{"formula": "B-terminated dimolybdenum boride (001)–rhodium (111) interface", "xc": "ML-r2SCAN+rVV10", "remark": "this method failed a lab check", "equilibrium contact angle [deg]": 31}
{"formula": "orthorhombic Zr₂TiAu", "sg": "No. 51", "xc": "ML-r2SCAN", "ρ0λ along the best axis [×10⁻¹⁶ Ω m²]": 16}